crystal & space group & system & method & result \\
\hline
GaCuSi₂Ag & P4̄m2, No. 115 & - & ML-DFT (r2SCAN) & states at the Fermi level 0.25 per eV per atom \\
C₂₂K₃₂MnN₁₂O₁₀ & P1̄, No. 2 & - & ML-r2SCAN+rVV10 & distance to the next valence band of its spin 0.08 eV \\
K2Ba3Ca2Sb2As2 & Pmc21 & at 300 K & ML-DFT (r2SCAN) & frequency below which heat is carried (50%) 31 cm-1 \\
KScGeSe4 & P21 & - & ML-r2SCAN+rVV10 shifted to the HSE06 gap & birefringence at 589 nm 0.3 \\